According to ML-DFT (r2SCAN), ZrSi3 on amorphous SiO2 (remark: a learned potential made the glass; this method failed a lab check) has an effective gate work function φ_m,eff of 4.2 eV. At the ML-DFT (r2SCAN) level, rhombohedral TcSrF6 [R-3m, No. 166] shows a CBM effective mass of 10 m_e. At the ML-r2SCAN with HSE06 band edges level, interstitial La in LaAuSn [F-43m] (in the growth that favours it most) (remark: further charges may be stable) shows an E_form (E_F at midgap) of 3.7 eV. According to ML-r2SCAN+rVV10, orthorhombic CdPrCsTe3 [Cmcm, No. 63] has a bulk modulus B_0 of 20 GPa. At the ML-DFT (r2SCAN) level, rhombohedral Sc3HfCeLa3P8 [R3m, No. 160] shows a room-temperature resistivity of 31 μΩ-cm. At the ML-r2SCAN with HSE06 band edges level, a Pa vacancy in rhombohedral PaFrAs2 [R-3m, No. 166] (at the chemical potential limit most favorable to the defect) (remark: further charges may be stable) shows an E_form (E_F at midgap) of 2.9 eV. At the ML-hybrid DFT (HSE06) level, orthorhombic ZrCuKSe3 [Cmcm, No. 63] shows a predicted energy gap of 0.9 eV. According to ML-DFT (r2SCAN), a film of Ta3Ca on a-Al2O3, with 4.5 O/nm² at the interface (remark: a learned potential made the glass) has an unrelaxed interfacial separation energy per unit area of 2.3 J m⁻². At the ML-DFT (r2SCAN) level, the Sr impurity in Ag at T = 900 K shows a GB segregation free energy of -0.8 eV. At the ML-DFT (r2SCAN) level, rhombohedral UBa3NaS6 [R-3c, No. 167] shows a high-frequency dielectric constant ε_∞ (r2SCAN) of 5.0. According to ML-r2SCAN+rVV10 with HSE06 band edges, the trigonal Te (10-10)/fluorite ThO2 (110) heterojunction, fit 4 has a VBM of Te relative to ThO2 of 1.8 eV. At the ML-r2SCAN+rVV10 with HSE06 band edges level, the orthorhombic YF3 (010)/rhombohedral LaAlO3 (11-20) heterojunction shows a VBM of YF3 relative to LaAlO3 of -3.2 eV. At the ML-DFT (r2SCAN) level, a film of crystalline Zr3Pt on a-ZrO2 (remark: a learned potential made the glass) shows an unrelaxed interfacial separation energy per unit area of 4.3 J m⁻². At the ML-RPBE level, the (110) surface of La2MnSiO6 [Fm-3m] shows a H adsorption energy (RPBE) of 0.3 eV. According to ML-DFT (r2SCAN), a tetragonal Rh3Ru6Sn18Ba2O(201) slab [P4/mbm, No. 127] has a surface energy σ of 1.0 J m⁻². According to ML-r2SCAN+rVV10, quasi-harmonic to first order, orthorhombic Na4GaSiHgP3 [I212121, No. 24] has a mean linear thermal expansion coefficient at room temperature from r2SCAN of 21 10⁻⁶/K. According to ML-r2SCAN+rVV10, single-layer α-In2Se3 (tetrahedral In down)/RuO2 (110) has an unrelaxed separation energy per unit area of 0.4 J m⁻². According to ML-DFT (r2SCAN), a film of MoV on a-SiO2 (remark: a learned potential made the glass; this method failed a lab check) has an effective gate work function φ_m,eff of 4.0 eV. According to ML-DFT (r2SCAN), V2Ga5 on CdS(0001) has an interface energy per unit area of 0.7 J m⁻². At the ML-r2SCAN+rVV10 with HSE06 band edges level, NiAl(110) on Sr-ended SrHfO3(010) (orthorhombic perovskite structure) shows a barrier height Φ_Bn of 2.1 eV. According to ML-r2SCAN with HSE06 band edges, Mo3Si on AlGaN2(000-1) (remark: this method failed a lab check) has a barrier height Φ_Bn of 1.5 eV. At the ML-r2SCAN+rVV10 with HSE06 band edges level, Al3Sc(111) on Sc2Si2O7(110) (thortveitite structure) shows a barrier height Φ_Bn of 1.5 eV. At the ML-r2SCAN+rVV10 level, P4/nmm ZrS(001) on P31c Si3N4(10-10) (remark: this method failed a lab check) shows an interfacial work of separation of 1.5 J m⁻². According to an ML model of the study of a defect (r2SCAN+rVV10, against HSE06's band edges), a Mg-on-Se substitution in triclinic Sb8Se9S3 [P-1, No. 2] (remark: further charges may be stable) has an E_f(defect) at E_F = (E_V + E_C)/2 for the most favorable chemical potentials of 1.6 eV.